Surrogate-model predictions

Task: estimate the estimated r2SCAN result for diffusing B interstitials in the -1 charge state in HfO2 [P21/c] (monoclinic).
Answer: rate-limiting migration barrier 1.73 eV

Q: What does ML-HSE06 give for the nearest-neighbour pair of an extra Na atom between lattice sites and an interstitial Cr atom in 4H-SiC?
A: The binding energy with the Fermi level at the conduction band's bottom is 0.97 eV.

Task: estimate the estimated HSE06 result for a Cr atom at an interstitial site beside Y at a Ga site in wurtzite GaN (remark: shallow levels aren't counted).
Answer: transition level for +3/+2 relative to the VBM 0.58 eV

Task: estimate the ML-HSE06 result for the nearest-neighbour configuration of the V_Zr defect and Al on the Zr sublattice in monoclinic ZrO2 (remark: shallow levels aren't counted).
Answer: thermodynamic 0/-1 level above the valence band 1.21 eV

Q: What does ML-HSE06 give for C on Hf's site next to Ti on Hf's site in HfZrO4 [Pc] (an ordered alloy) (remark: shallow levels aren't counted)?
A: The transition level above valence band (-1/-3) is 4.39 eV.

Q: What does estimated HSE06 give for a Mn atom at an interstitial site paired with a Mn atom at an interstitial site in silicon?
A: The binding energy of the pair in charge state 0 is 1.13 eV.

Task: estimate the surrogate r2SCAN result for Br migration by the interstitial mechanism in SiO2 [P3221] (α-quartz, charge +1).
Answer: long-range migration barrier 0.51 eV

Task: estimate the ML-HSE06 result for the In_Al-Fe_i complex in sapphire (Al2O3).
Answer: fixed-charge binding energy for In_Al(0) + Fe_i(+3) → In_Al–Fe_i(+3) 0.1 eV